crystal; symmetry; system; theory; result
tetragonal GaSbO4; I41md, #109; -; ML-r2SCAN+U and HSE06; energy-harvesting figure of merit FOM_max 0.00 GPa
orthorhombic TaOCl3; Aem2, #39; -; ML-r2SCAN+rVV10; predicted smallest direct gap 3.34 eV
interface of Si0.5Ge0.5 with Si0.25Ge0.625Sn0.125, coherently strained to (110)-oriented Si0.875Ge0.125; -; -; ML-HSE06 with spin–orbit coupling; predicted energy gap of Si0.5Ge0.5 0.78 eV
tetragonal Ca2CuNi6Sn2; P4/mmm, #123; -; ML-r2SCAN; ħω_p,min 2.71 eV
orthorhombic LuGa3O6; Pbca, #61; absolute temperature 300 K; ML-r2SCAN; lattice thermal conductivity 4.2 W/(m·K)
trigonal Hf6ScCr2; P-3m1, #164; -; ML-r2SCAN; R at λ = 550 nm 52.0 %
CrRh4Ge2; R-3m; -; ML-r2SCAN; width of the photon-energy range with hyperbolic dispersion 0.000 eV
cubic Ti3Hg; Pm-3n, #223; -; ML-r2SCAN; fraction of daylight transmitted by a 10-nm-thick film 25.8 %